Estimates from a network trained on simulations for real and hypothetical materials (not calculations):

Ca2SiSe4 (Pnma), O on Se's site, in the growth that favours it most by ML-r²SCAN+rVV10 with HSE06 band edges (remark: further charges may be stable) => formation energy with Fermi level in mid gap 1.14 eV
BaMgZnS3 (barium magnesium zinc sulfide) (Cmcm, no. 63), (011) slab by ML-r²SCAN+rVV10 => ionization potential 5.69 eV
TiGaScZnO6 (P-1, no. 2) by ML-DFT-r2SCAN => formation energy -2.79 eV/atom
intermetallic Ni7Pd (Fm-3m, no. 225) by ML-DFT-HSE06 => estimated band gap 0.00 eV